The (01-12) surface of Ag2Sc2C (R-3m, rhombohedral) was studied in ML-DFT-r2SCAN, where its work function φ equals 3.42 eV.
Within ML-DFT-r2SCAN, the (101) surface of TiMn2Be4 (I4/mmm) is found to have a work function φ of 4.34 eV.